ML estimates for real and hypothetical materials (not calculations).

| Crystal | Space group | Case | Functional | Remark | Result |
|---|---|---|---|---|---|
| CaBi2TiO6 | R3 | Ca-on-Bi antisite, in the growth limit that most favours this defect | ML-r2SCAN with HSE06 band edges | further charges may be stable | formation energy with the Fermi level at midgap -0.3 eV |
| TmMoO4I | C2/m | (001) surface | an ML model of the study of adsorption in HSE06 (starting from r2SCAN's structures) | - | ΔE_ads(CO) at the HSE06 level -0.4 eV |
| Al0.125Ga0.875As0.375Sb0.625/Cd0.9375Mg0.0625Se heterojunction (substrate: GaSb(001)) | - | - | ML-HSE06 + SOC | this method failed a lab check | conduction band lineup (Cd0.9375Mg0.0625Se measured from Al0.125Ga0.875As0.375Sb0.625) -0.3 eV |
| amorphous SiN (atomic ratio Si:N = 44:56, density 2.994 g/cm³) | - | - | ML-r²SCAN | a learned potential made the glass | static dielectric constant ε0 9 |